Within ML-r2SCAN, amorphous SiO2/HfO2 with a mixed-oxide dipole layer (75% P, 25% Eu) (remark: a learned potential made the glass; this method failed a lab check; the HfO2 is largely crystalline) is found to have a threshold-voltage change (ΔVTH) of -0.468 V.